Neither calculated nor measured, every value below is a machine-learned model's estimate of what the named method would find. Some random noise has been added.

When As on C's site next to interstitial Pt in C (Fd-3m) is treated with ML-HSE06 hybrid DFT, the association energy (neutral defects, positive = bound) is 2.5 eV.
As for In on Hf's site next to S on O's site in HfZrO4 (Pc, an ordered alloy), the E_bind (positive if bound) for neutral defects with ML-HSE06 hybrid DFT comes out at about 1.3 eV.
The interstitial detachment energy (cost of moving the added interstitial far from the cluster, all species neutral) obtained with ML-HSE06 hybrid DFT for a single Zr interstitial held at a vacancy whose nearest neighbours include four Al in diamond-cubic Ge (Fd-3m) is 1.7 eV.
Checked the ML-r2SCAN meta-GGA interfacial segregation energy (energy at the preferred interface site, taking the semiconductor interior as zero) for interstitial Al at the interface of Si (111) with an overlayer of ScPd₃ (relaxed from COD 1523568) (remark: an idealized interface) and got -4.0 eV.
For substitutional C on the O site complexed with Sc at an interstitial site in rutile germanium dioxide, the binding energy Eb (positive if bound) for neutral pair from neutral constituents expected from ML-HSE06 hybrid DFT is about 3.0 eV.
We report the ML-HSE06 hybrid DFT pairing energy (neutral defects, positive = bound) for the Ba–Be complex (Ba$_\text{Si}$–Be$_\text{Ge}$) in zinc-blende Si$_{0.5}$Ge$_{0.5}$ (an ordered alloy) as 1.96 eV.
The complex binding energy (positive if bound) for neutral defects for V_O-Sc_i in sinoite (Si2N2O), according to ML-HSE06 hybrid DFT, is 2.5 eV.
In the case of interstitial Na next to interstitial Sc in theta-Al2O3 (C2/m), the binding energy of the complex (neutral defects, positive if bound) from ML-HSE06 hybrid DFT is -0.5 eV.
Modelling the Ni_i defect at an interface site in the ZrVSi/Si (110) stack (remark: an idealized interface) with ML-r2SCAN meta-GGA, one finds that the segregation energy (energy change on moving the dopant from inside the semiconductor to its most stable interface site) is about -1.54 eV.
ML-HSE06 hybrid DFT puts the association energy (positive = bound) for neutral defects for a Co_i-Sn_Si pair in 3C-SiC at 0.6 eV.
This section concerns the Co interstitial bound to a vacancy whose nearest neighbours include one Bi in diamond cubic silicon (remark: all defects neutral), whose stepwise interstitial binding energy in ML-HSE06 hybrid DFT is about 3.1 eV.
